Rough figures, taken from calculations and perturbed at random

| Compound | System | Functional | ε(0/1-) − E_v [eV] |
|---|---|---|---|
| ferroelectric orthorhombic hafnium dioxide | Zr substituting for Hf next to Zr substituting for Hf | approximate HSE06 hybrid DFT | 5.68 |